Compound  Symmetry  Method  Bulk modulus [GPa]
Sc3PdFe2AlGe2  Amm2, #38  ML-r2SCAN  110